Machine-learning estimates, not calculations

WN (0001) [P-6m2]/Ge (111) [Fd-3m] stack | ML-predicted r²SCAN+rVV10 (remark: this method failed a lab check: work of separation) | W_sep: 3.2 J m-2
Co2AlSi2 (0001) [P-3m1]/Pd3Te2 (110) [Cmcm] stack | ML-predicted r²SCAN+rVV10 | W_sep: 2.6 J m-2
TbHg (111) [Pm-3m]/HfTe2 (0001) [P-3m1] stack | ML-predicted r²SCAN+rVV10 | W_sep: 1.5 J m-2
ThNi2 (10-11) [P6/mmm]/MgPd (110) [Pm-3m] stack | ML-predicted r²SCAN+rVV10 | W_sep: 2.4 J m-2
Nb3S4 (11-20) [P63/m]/TmIn3 (100) [Pm-3m] stack | ML-predicted r²SCAN+rVV10 | W_sep: 1.4 J m-2
Cs2PbCl6 (100) [Fm-3m]/HfO2 (001) [P42/nmc] stack | ML-predicted r²SCAN+rVV10 | W_sep: 0.2 J m-2
CoGa3 (100) [P42/mnm]/TiC (100) [Fm-3m] stack | ML-predicted r²SCAN+rVV10 | W_sep: 2.4 J m-2
Nb2O5 (100) [C2/c]/BiNbO4 (010) [Pnna] stack | ML-predicted r²SCAN+rVV10 | W_sep: 0.9 J m-2
Al(111) on BaWO4(101) (scheelite structure) | ML-predicted r²SCAN+rVV10 (remark: this method failed a lab check: a work of adhesion's change between two substrates) | W_sep: 0.6 J m-2
ScPt3 (100) [Pm-3m]/BaBr2 (001) [Pnma] stack | ML-predicted r²SCAN+rVV10 (remark: this method failed a lab check: work of separation) | W_sep: 0.8 J m-2
Ir (001) on a TiO2-terminated SrTiO3 (001) substrate | ML-predicted r²SCAN+rVV10 (remark: this method failed a lab check: a work of adhesion's change between two substrates) | W_sep: 1.9 J m-2
P63/m Nb3Se4(11-20) on I4/m Nb21S8(100) | ML-predicted r²SCAN+rVV10 | W_sep: 2.1 J m-2
MoTe2 (0001) [P63/mmc]/In6WO12 (12-3-1) [R-3] stack | ML-predicted r²SCAN+rVV10 | W_sep: 0.4 J m-2
Ga2AsP (100) [P-4m2] [zincblende (110)]/SnO2 (100) [P42/mnm] stack | ML-predicted r²SCAN+rVV10 | W_sep: 1.1 J m-2
WSi2 (110) [I4/mmm]/Tc (0001) [P63/mmc] stack | ML-predicted r²SCAN+rVV10 | W_sep: 4.9 J m-2
Rh (110) [Fm-3m]/BaTiO3 (210) [P4mm] stack | ML-predicted r²SCAN+rVV10 (remark: this method failed a lab check: work of separation) | W_sep: 1.9 J m-2
Pd (111) [Fm-3m]/CdF2 (111) [Fm-3m] stack | ML-predicted r²SCAN+rVV10 (remark: this method failed a lab check: work of separation) | W_sep: 0.8 J m-2
Cmcm YSi(001) on P4/nmm SrHBr(001) | ML-predicted r²SCAN+rVV10 (remark: this method failed a lab check: work of separation) | W_sep: 0.4 J m-2
WN (0001) [P-6m2]/SiSe2 (100) [Ibam] stack | ML-predicted r²SCAN+rVV10 (remark: this method failed a lab check: work of separation) | W_sep: 2.3 J m-2
RhTe (10-11) [P63/mmc]/Al (110) [Fm-3m] stack | ML-predicted r²SCAN+rVV10 | W_sep: 2.8 J m-2
HfIr3 (111) [Pm-3m]/Ag (111) [Fm-3m] stack | ML-predicted r²SCAN+rVV10 | W_sep: 3.4 J m-2
RuB2 (110) [Pmmn]/BaSrTi2O6 (100) [I4mm] [perovskite (110)] stack | ML-predicted r²SCAN+rVV10 (remark: this method failed a lab check: work of separation) | W_sep: 1.9 J m-2
TaB (010) [Cmcm]/AlP (110) [F-43m] stack | ML-predicted r²SCAN+rVV10 (remark: this method failed a lab check: work of separation) | W_sep: 3.2 J m-2
PtSi (101) [Pnma]/CoSn (10-10) [P6/mmm] stack | ML-predicted r²SCAN+rVV10 | W_sep: 3 J m-2
K (110) [Im-3m]/CoAsS (010) [Pca21] stack | ML-predicted r²SCAN+rVV10 (remark: this method failed a lab check: work of separation) | W_sep: 1 J m-2
Au (110) [Fm-3m]/OsAl2 (001) [I4/mmm] stack | ML-predicted r²SCAN+rVV10 (remark: this method failed a lab check: work of separation) | W_sep: 3.2 J m-2
Y (0001) on a PtCoO2 (11−20) substrate | ML-predicted r²SCAN+rVV10 (remark: this method has passed no lab check, and failed one on pairs that react) | W_sep: 4.7 J m-2
Y (0001) on a La2SiO5 (100) substrate | ML-predicted r²SCAN+rVV10 (remark: this method failed a lab check: a work of adhesion's change between two substrates) | W_sep: 1.4 J m-2
SrRuO3 (010) [Pnma]/CaO (100) [Fm-3m] stack | ML-predicted r²SCAN+rVV10 (remark: this method failed a lab check: work of separation) | W_sep: 1.1 J m-2
Pt (111) on an YAlO3 (010) substrate | ML-predicted r²SCAN+rVV10 (remark: this method failed a lab check: a work of adhesion's change between two substrates) | W_sep: 2 J m-2
Sr (001) on a MgB2 (10−11) substrate | ML-predicted r²SCAN+rVV10 (remark: this method has passed no lab check, and failed one on pairs that react) | W_sep: 1.6 J m-2
AlP (110) [F-43m]/CuGaS2 (110) [I-42d] stack | ML-predicted r²SCAN+rVV10 | W_sep: 1.9 J m-2